# Approximate values from a learned model for real and hypothetical materials (not calculations)

[ML-r2SCAN] ScZr4N4 in C2/m, no. 12: bulk modulus K = 207 GPa
[ML-r2SCAN] Na2BaO in P4/nmm, no. 129: bulk modulus K = 18 GPa
[ML-r²SCAN+U] Cu2O(MoO4) in Fddd, no. 70: bulk modulus K = 75 GPa
[ML-r2SCAN] KAlSi3C7N4 in C2/c, no. 15: bulk modulus K = 76 GPa
[ML-r²SCAN+rVV10] CsBaPd2Sb2 in P-3m1, no. 164: bulk modulus K = 43 GPa
[ML-r2SCAN] EuNi9In2 in P4/mbm: bulk modulus K = 146 GPa
[ML-r²SCAN+D4] Li2TaW2BrO9 in Pbam, no. 55: bulk modulus K = 58 GPa
[ML-LDA] BaAu3Si2 in C2/m, no. 12: bulk modulus K = 94 GPa